Predictions of a model fitted to DFT for materials that may not exist (not simulated directly):

triclinic C6H12N2O8Te2 (space group P-1, no. 2)
functional: ML-r2SCAN+rVV10
electron effective mass for density of states calculations: 5.7 m0

monoclinic SnLiKSe2 (space group C2/m, no. 12)
functional: ML-r2SCAN+rVV10
electron effective mass for density of states calculations: 0.62 m0

CuP2F8 (space group Amm2)
functional: ML-r2SCAN+rVV10
electron effective mass for density of states calculations: 10.9 m0

trigonal Al2Cl3F3 (space group P-3c1, no. 165)
functional: ML-r²SCAN
electron effective mass for density of states calculations: 0.53 m0

CsPuSnTe3 (space group P21/m)
functional: ML-r2SCAN+rVV10
electron effective mass for density of states calculations: 7.2 m0

HfHPoCl (space group R3m)
functional: ML-r2SCAN+rVV10
electron effective mass for density of states calculations: 2.11 m0

orthorhombic CoSrF5 (space group P212121, no. 19)
functional: ML-r2SCAN+U
electron effective mass for density of states calculations: 29 m0

tetragonal C10H22N4O8 (space group I4/mcm, no. 140)
functional: ML-r2SCAN+rVV10
electron effective mass for density of states calculations: 7.8 m0

La2BrCl5 (space group Pm)
functional: ML-r2SCAN+rVV10
electron effective mass for density of states calculations: 24.9 m0

monoclinic Fe2CaSe3 (space group P21/c, no. 14)
functional: ML-r²SCAN
electron effective mass for density of states calculations: 8.3 m0

orthorhombic TcCs2O3F3 (space group Cmc21, no. 36)
functional: ML-r2SCAN+rVV10
electron effective mass for density of states calculations: 17.4 m0

monoclinic FeMgF5 (space group P21/c, no. 14)
functional: ML-r2SCAN+U
electron effective mass for density of states calculations: 36 m0